The (411) surface of Sr2TiO4 (I4/mmm) was studied in ML-r2SCAN, where its predicted surface band gap equals 2.24 eV. Ni2MgRa6O9 (No. 107) was studied in ML-r2SCAN+U, where its energetic preference for ferromagnetism over the lowest-lying alternative ordering equals -11 meV per magnetic atom.